# ML estimates for materials that may not exist (not simulated directly)

With ML-r2SCAN and r2SCAN+rVV10, we obtain for LiPrTe2 (space group Fd-3m) an ion-clamped dielectric constant of 7.81.